Compound, Symmetry, System, Functional, Remark, Result
BaMg2Ga, "P6_3mc, no. 186", -, ML-r²SCAN, -, compression modulus 30.5 GPa
Ni(111)/Sr2TiO4(001) (K2NiF4 structure), -, -, ML-r²SCAN+rVV10, this method failed a lab check, work of interfacial separation per unit area 1.14 J/m²
"Pd3Hf/HfO2 gate stack, with 7 O/nm² at the interface", -, -, ML-r²SCAN, a learned potential made the glass; this method failed a lab check, effective workfunction Φ_eff 4.98 eV
Ti3Sn7O20, Cmmm, Al on Sn's site, ML-r²SCAN with HSE06 band edges, further charges may be stable, (0/1-) acceptor level above the valence band 0.67 eV
a-Ta0.58Te0.36Si0.06O2.29, -, -, ML-r²SCAN+rVV10, a learned potential made the glass, formation energy -2.39 eV/atom
α-Pt2Si(101) on a tetragonal InGaP2(112) [zincblende (110)] substrate, -, -, ML-r²SCAN+rVV10, this method failed a lab check, interface separation energy 1.68 J/m²
AcAuSi3, "Cmmm, no. 65", (110) face, ML-r²SCAN, -, work function Φ 3.62 eV
a-Ga30Ge11In20Te39, -, -, ML-r²SCAN with HSE06's shift, a learned potential made the glass; this method failed a lab check, estimated Tauc bandgap E_g 0.53 eV